A fitted model's guesses for materials that may not exist (not simulated directly).

1. LuGaTeO₆ [P4₂nm], at 300 K: ML-r²SCAN median group velocity of heat-carrying phonons 3.18 km s⁻¹
2. ScKHS₂ [P321], at 300 K: ML-r²SCAN median group velocity of heat-carrying phonons 2.63 km s⁻¹
3. Y2Mg3Si3P8 [C2/m], at 300 K: ML-r2SCAN+rVV10 median group velocity of heat-carrying phonons 3.19 km s⁻¹
4. Co₄Cu₃GdO₁₂ [Im3̄], at 300 K: ML-r2SCAN+U median group velocity of heat-carrying phonons 3.82 km s⁻¹
5. Dy₃S₂F₅ [Pnma], at 300 K: ML-r²SCAN median group velocity of heat-carrying phonons 2.32 km s⁻¹
6. PdSi₂S₆ [P1̄], at 300 K: ML-r2SCAN+rVV10 median group velocity of heat-carrying phonons 2.77 km s⁻¹
7. LiCdCsS₂ [Cmme], at 300 K: ML-r2SCAN+rVV10 median group velocity of heat-carrying phonons 1.66 km s⁻¹
8. SrTe2 [I4/mcm], at 300 K: ML-r2SCAN+rVV10 median group velocity of heat-carrying phonons 1.83 km s⁻¹